Estimated by a model fitted to DFT

With surrogate HSE06, we obtain for the Cd_Hf-Y_Hf pair in monoclinic HfO2 (P21/c) (remark: shallow levels aren't counted) a transition level above valence band (0/-1) of 0.8 eV.

Calculations on the Ga_Ge-N_i complex in zinc-blende SiGe (F-43m) (an ordered alloy) with surrogate HSE06 (remark: shallow levels aren't counted) yield a E(-1/-2) − E_VBM of 1.03 eV.

With estimated HSE06, we obtain for one Mo atom in place of a host Al atom immediately neighbouring Y at a site normally held by Al in α-Al2O3 (remark: shallow levels aren't counted) a (+2/+1) level measured from the valence band maximum of 2.67 eV.

Calculations on the Be_Ga-Se_O pair in beta-Ga2O3 with ML-estimated HSE06 (remark: shallow levels aren't counted) yield a ε(+1/-1) above the valence band maximum of 2.03 eV.

Calculations on Be occupying one Y site as a nearest neighbour of substitutional Nb on the Y site in cubic Y2O3 (Ia-3) with ML-estimated HSE06 (remark: shallow levels aren't counted) yield a transition level above valence band (-1/-2) of 5.42 eV.

Calculations on vanadium in an interstitial position neighboring C in an interstitial position in diamond cubic Si with estimated HSE (remark: shallow levels aren't counted) yield a donor level (+1/0) above Ev of 0.77 eV.

With ML-HSE06, we obtain for the C interstitial in the first coordination shell of substitutional Sn on the Si site in β-Si3N4 (remark: shallow levels aren't counted) a transition level above valence band (0/-1) of 3.43 eV.

With ML-estimated HSE06, we obtain for the nearest-neighbour configuration of the Al-on-C substitution and F at an interstitial site in C (Fd-3m) (remark: shallow levels aren't counted) a transition level above valence band (-1/-2) of 3.2 eV.

Calculations on one C atom in an interstitial position directly beside F substituting for Si in 4H-SiC (P63mc) with estimated HSE06 (remark: shallow levels aren't counted) yield a transition level above valence band (+2/+1) of 0.33 eV.

With surrogate HSE06, we obtain for the C_N-Na_Ga complex in wurtzite GaN (remark: shallow levels aren't counted) a transition level above valence band (-2/-3) of 3.15 eV.

Calculations on the nearest-neighbour configuration of the Si_In substitutional defect and Cu substituting for In in zinc-blende InP with estimated HSE06 (remark: shallow levels aren't counted) yield a +1/0 charge-state transition energy above the VBM of 0.03 eV.

Calculations on one Sr atom in place of a host Zn atom in the first coordination shell of C occupying one Zn site in wurtzite ZnO (P63mc) with ML-estimated HSE06 (remark: shallow levels aren't counted) yield a transition level above valence band (+2/0) of 2.23 eV.

With ML-HSE06, we obtain for Cl occupying one As site immediately neighbouring Cl substituting for As in cubic GaAs (remark: shallow levels aren't counted) a location of ε(+4/+2) above the valence band edge of 0.18 eV.

With ML-predicted HSE06, we obtain for the Ta_In substitutional defect directly beside substitutional Mo on the In site in cubic In2O3 (remark: shallow levels aren't counted) a +5/+4 charge-state transition energy above the VBM of 1.06 eV.

Calculations on a manganese atom at an interstitial site beside a Zr_Al substitution in wurtzite AlN (P63mc) with ML-HSE06 (remark: shallow levels aren't counted) yield a +3/+2 ionization level above the VBM of 1.33 eV.

With ML-HSE06, we obtain for C at a site normally held by N and the Si-on-N substitution side by side in hexagonal BN (remark: shallow levels aren't counted) a transition level above valence band (+1/0) of 1.58 eV.

Calculations on a silicon atom occupying a hafnium site beside bromine on the oxygen site in HfZrO4 (Pc) (an ordered alloy) with ML-predicted HSE06 (remark: shallow levels aren't counted) yield a position of the +3/+1 level above the VBM of 0.85 eV.

With surrogate HSE06, we obtain for Be on the Si sublattice adjacent to I at a site normally held by O in alpha-quartz SiO2 (P3221) (remark: shallow levels aren't counted) a thermodynamic charge transition level (+3/+1) from the valence band of 0.72 eV.

With ML-HSE06, we obtain for the Mo_Ge-Cl_i complex in quartz-type GeO2 (remark: shallow levels aren't counted) a E(+1/0) − E_VBM of 3.52 eV.

Calculations on Mg in place of one Ti atom beside substitutional Fe on the Ti sublattice in anatase TiO2 (I41/amd) with ML-HSE06 (remark: shallow levels aren't counted) yield a thermodynamic -2/-3 level above the valence band of 1.68 eV.

With surrogate HSE06, we obtain for the Ge_Cu substitutional defect next to Te at a site normally held by O in Cu2O (Pn-3m) (remark: shallow levels aren't counted) a thermodynamic +1/0 level above the valence band of 1.52 eV.

With estimated HSE06, we obtain for a nearest-neighbor pair of hafnium at a molybdenum site and copper on the molybdenum site in 2H-MoS2 (P63/mmc) (remark: shallow levels aren't counted) a (-2/-3) level measured from the valence band maximum of 1.15 eV.

Calculations on a nearest-neighbor pair of an extra, interstitial nickel atom and a vacant zirconium site in monoclinic ZrO2 (P21/c) with ML-predicted HSE06 (remark: shallow levels aren't counted) yield a thermodynamic charge transition level (-3/-4) from the valence band of 4.39 eV.

With ML-HSE06, we obtain for the 1NN complex of S at a site normally held by As with the In_B substitutional defect in cubic BAs (F-43m) (remark: shallow levels aren't counted) a transition level above valence band (+1/-1) of 1.61 eV.